Machine-learning estimates, not calculations

[ML-estimated HSE] zinc blende boron nitride, complex formed by a hydrogen interstitial and an iron interstitial (remark: shallow levels aren't counted): transition level below conduction band (0/-1) = 0.21 eV
[ML-estimated HSE] CuAu-I ordered In₀.₅Ga₀.₅As (P4̄m2), complex formed by a tantalum atom occupying a gallium lattice site and a tin atom occupying an indium lattice site, ordered arrangement of the alloy atoms: binding energy (positive if they attract) (Sn_In(+1) + Ta_Ga(0) → Sn_In–Ta_Ga(+1)) = 0.04 eV
[surrogate HSE] gallium monoarsenide (GaAs), complex formed by a strontium atom occupying a gallium lattice site and a strontium atom occupying a gallium lattice site (remark: shallow levels aren't counted): transition level above valence band (-1/-2) = 0.5 eV
[ML-estimated HSE] zinc-blende SiGe (F-43m), As on Si's site next to Ta on Ge's site, an ordered alloy: binding energy (positive if they attract) (As_Si(+1) + Ta_Ge(+1) → As_Si–Ta_Ge(+2)) = -0.18 eV
[ML-estimated HSE] fluorite-type calcium difluoride, diffusion of calcium-site zirconium via calcium vacancies, 2- charge state: migration barrier = 2.36 eV
[ML-predicted HSE] A-type lanthanum sesquioxide, complex formed by a hydrogen interstitial and an indium atom occupying a lanthanum lattice site: binding energy (positive if they attract) (In_La(-2) + H_i(-1) → In_La–H_i(-3)) = 0.02 eV
[ML-HSE] rutile titanium(IV) oxide, migration of the fluorine interstitial, 1+ charge state: migration barrier = 1.97 eV
[surrogate HSE] monoclinic HfO2 (P21/c), F on O's site next to Fe on Hf's site: binding energy (positive if they attract) (between neutral defects) = 4.89 eV